{"formula": "LaPdSbO6", "sg": "P312, trigonal", "xc": "ML-HSE06", "predicted VBM–CBM gap [eV]": 3.62}
{"formula": "PbCr3O6", "sg": "P2_1/c, monoclinic", "xc": "ML-HSE06", "predicted VBM–CBM gap [eV]": 2.63}
{"formula": "C8H8Sb2O2", "sg": "P-1, triclinic", "xc": "ML-HSE06", "predicted VBM–CBM gap [eV]": 2.81}
{"formula": "FeWGe4", "sg": "Cm, monoclinic", "xc": "ML-HSE06", "predicted VBM–CBM gap [eV]": 0.00}
{"formula": "cubic SnWO4", "xc": "ML-DD-RSH-CAM with spin-orbit coupling", "predicted VBM–CBM gap [eV]": 5.64}
{"formula": "Ag4O(TeO4)", "sg": "I-4, tetragonal", "xc": "ML-DD-r²SCANH with spin-orbit coupling", "predicted VBM–CBM gap [eV]": 1.19}
{"formula": "BaRuV2O8", "sg": "I2_12_12_1, orthorhombic", "xc": "ML-HSE06", "predicted VBM–CBM gap [eV]": 2.00}
{"formula": "LiFe2ZrTa3O13", "sg": "P2_1, monoclinic", "xc": "ML-HSE06", "predicted VBM–CBM gap [eV]": 3.97}
{"formula": "La2NI2F", "sg": "Ibam, orthorhombic", "xc": "ML-GW (G0W0@r²SCAN)", "predicted VBM–CBM gap [eV]": 4.23}
{"formula": "Sr2Ir", "sg": "Fd-3m", "xc": "ML-HSE06", "predicted VBM–CBM gap [eV]": 0.00}
{"formula": "C4H8VF4LiO", "sg": "P2_1/c, monoclinic", "xc": "ML-HSE06", "predicted VBM–CBM gap [eV]": 3.54}
{"formula": "W5PtIn4", "sg": "P-3m1, trigonal", "xc": "ML-HSE06", "predicted VBM–CBM gap [eV]": 0.00}
{"formula": "Fr3Ba2NpO6", "sg": "C2/m", "xc": "ML-HSE06", "predicted VBM–CBM gap [eV]": 2.76}
{"formula": "TlSbSSe", "sg": "R3m, rhombohedral", "xc": "ML-HSE06", "predicted VBM–CBM gap [eV]": 0.49}
{"formula": "Ba16TaP7O24N8", "sg": "Cm, monoclinic", "xc": "ML-G0W0 with spin-orbit coupling", "predicted VBM–CBM gap [eV]": 5.23}
{"formula": "LiLa4GaO8", "sg": "Cmmm, orthorhombic", "xc": "ML-HSE06", "predicted VBM–CBM gap [eV]": 4.21}